Estimates for ideal, clean interfaces

| Formula | Method | Remark | Result |
|---|---|---|---|
| cubic CuI (110)/tetragonal BaTiO3 (210) interface | estimated r2SCAN+rVV10 | - | interface separation energy 0.56 J m-2 |
| orthorhombic PtGe (011)/rhombohedral PdCoO2 (0001) interface | estimated r2SCAN+rVV10 | - | interface separation energy 3.62 J m-2 |
| orthorhombic Ru5Si3 (010)/cubic SiC2N4 (110) interface | estimated r2SCAN+rVV10 | this method failed a lab check: work of separation | interface separation energy 0.95 J m-2 |
| α-Al (111)/rhombohedral CrCl3 (0001) interface | estimated r2SCAN+rVV10 | this method failed a lab check: work of separation | interface separation energy 0.26 J m-2 |
| P63/mmc RhTe(10-10) on Pca21 HfO2(110) | estimated r2SCAN+rVV10 | this method failed a lab check: work of separation | interface separation energy 0.52 J m-2 |
| bcc Li (111)/trigonal MgBe2N2 (0001) interface | estimated r2SCAN+rVV10 | this method failed a lab check: work of separation | interface separation energy 0.53 J m-2 |
| orthorhombic PtGe (001)/cubic RuAl (110) interface | estimated r2SCAN+rVV10 | - | interface separation energy 3.06 J m-2 |
| marcasite-type CuSe2 (010)/cubic Cu3VS4 (100) interface | estimated r2SCAN+rVV10 | this method failed a lab check: work of separation | interface separation energy 0.65 J m-2 |
| tetragonal Zr2Ni (101)/anti-ThCr2Si2-type Gd2BiO2 (103) interface | estimated r2SCAN+rVV10 | - | interface separation energy 2.46 J m-2 |
| hexagonal TaSi2 (10-11)/cubic CdTe (111)B interface | estimated r2SCAN+rVV10 | this method failed a lab check: work of separation | interface separation energy 1.13 J m-2 |
| cubic SnF3 (100)/skutterudite IrAs3 (100) interface | estimated r2SCAN+rVV10 | - | interface separation energy 0.34 J m-2 |
| hexagonal Ti2AlC (0001)/marcasite-type OsSb2 (110) interface | estimated r2SCAN+rVV10 | this method failed a lab check: work of separation | interface separation energy 3 J m-2 |
| CuZn (110)/Si-terminated A15-structured V3Si (111) | estimated r2SCAN+rVV10 | this method has passed no lab check, and failed one on pairs that react | work of interfacial separation per unit area 3.22 J m-2 |
| α-Pt2Si (101)/cubic Mo3Ga (111) interface | estimated r2SCAN+rVV10 | - | interface separation energy 4.46 J m-2 |
| CsCl-type YbIn (100)/tetragonal Rb2HgO2 (001) interface | estimated r2SCAN+rVV10 | this method failed a lab check: work of separation | interface separation energy 0.7 J m-2 |
| Be (0001)/berlinite-structured AlPO4 (10−12) | estimated r2SCAN+rVV10 | this method failed a lab check: a work of adhesion's change between two substrates | work of interfacial separation per unit area 0.53 J m-2 |
| P63mc Ru7B3(0001) on P-62m CaAgAs(0001) | estimated r2SCAN+rVV10 | this method failed a lab check: work of separation | interface separation energy 2.39 J m-2 |
| In (101)/C40-structured VSi2 (0001) | estimated r2SCAN+rVV10 | this method has passed no lab check, and failed one on pairs that react | work of interfacial separation per unit area 1.64 J m-2 |
| Pd (111)/rhombohedral perovskite-structured LaAlO3 (10−14) | estimated r2SCAN+rVV10 | this method failed a lab check: a work of adhesion's change between two substrates | work of interfacial separation per unit area 1.35 J m-2 |
| Ga (010)/MnP-structured NiSi (111) | estimated r2SCAN+rVV10 | this method has passed no lab check, and failed one on pairs that react | work of interfacial separation per unit area 2.37 J m-2 |
| Nb (110)/SiC (110) (zinc blende type) | estimated r2SCAN+rVV10 | this method failed its lab check | work of interfacial separation per unit area 3.94 J m-2 |
| hexagonal Mg (10-10)/orthorhombic Cr3C2 (001) interface | estimated r2SCAN+rVV10 | - | interface separation energy 2.76 J m-2 |
| pyrite-type PdSb2 (111)/trigonal Mg4Ta2O9 (0001) interface | estimated r2SCAN+rVV10 | this method failed a lab check: work of separation | interface separation energy 0.86 J m-2 |
| β′-NbRu (111)/hexagonal LaSeF (10-14) interface | estimated r2SCAN+rVV10 | this method failed a lab check: work of separation | interface separation energy 1.9 J m-2 |